ZnSrLa3 (Cmcm) / ML-r²SCAN / K0: 24.1 GPa
Bi7SnAgLa14Te9 (P4mm) / ML-r2SCAN+rVV10 / K0: 55 GPa
ZrGa5Y3O14 (P321) / ML-r²SCAN / K0: 145 GPa
Cu7CrV4PaCa7Cl48 (Imm2) / ML-r2SCAN+U / K0: 20.4 GPa
Y16FeSi31 (Fmm2) / ML-r²SCAN / K0: 90 GPa
In2SiTc6O12 (P-3m1) / ML-r²SCAN / K0: 115 GPa
TaThNaO5 (P4/nmm) / ML-r²SCAN / K0: 103 GPa
Al2NbC3 (P-3m1) / ML-r2SCAN+rVV10 / K0: 219 GPa
TiK4Se4 (P21/c) / ML-r²SCAN / K0: 17.3 GPa
AgSr2Ge2 (C2/m) / ML-r²SCAN / K0: 46.4 GPa
HfSi2P4 (R-3m) / ML-r²SCAN / K0: 37.3 GPa
IrY8Ge3Te4 (I-4m2) / ML-r²SCAN / K0: 66 GPa